hexagonal LaHgZn4 (space group P-6m2), (21-30)-oriented surface | ML-r²SCAN | γ_surf 1.0 J/m2
orthorhombic Cs3IO5 (space group Cmcm), N_O | ML-DD-RSH-CAM (remark: further charges may be stable) | E(0/-) - E_VBM 4.9 eV